Estimates from a network trained on simulations.

We ran ML-HSE06 hybrid DFT on Ni2SiO6 (#162) and found that its ε∞ is 8.7.

We ran ML-r2SCAN meta-GGA on Ba2CaP6O18 (C2/c) and found that its ε∞ is 2.56.

We ran ML-HSE06 hybrid DFT on Zn2Ge3O8 (#12) and found that its ε∞ is 3.59.

We ran ML-r²SCAN and r²SCAN+rVV10 on Na3Gd3In2GeSe10 (C2/m) and found that its ε∞ is 7.81.

When Ti3Cr2CdO8 (Fd-3m) is calculated with ML-r²SCAN+U and HSE06, the ε∞ is 5.42.

When BeB10C4 (#5) is calculated with ML-HSE06 hybrid DFT, the ε∞ is 7.24.

We ran ML-r2SCAN meta-GGA on LiNbO3 (P4mm) and found that its ε∞ is 4.20.

When Ba2Li12Mg3Be6As4N18 (#164) is calculated with ML-r2SCAN meta-GGA, the clamped-ion permittivity ε∞ computed with the r2SCAN functional is 4.72.

We ran ML-HSE06 hybrid DFT on Sr3Al3TaHf2O14 (#150) and found that its ε∞ is 3.24.

We ran ML-r2SCAN meta-GGA on La6Y5BiO18 (#206) and found that its clamped-ion permittivity ε∞ computed with the r2SCAN functional is 4.12.

When thorium tetrachloride (#12) is calculated with ML-HSE06 hybrid DFT, the ε∞ is 3.28.

When GdAl3O6 (C2/c) is calculated with ML-HSE06 hybrid DFT, the ε∞ is 3.22.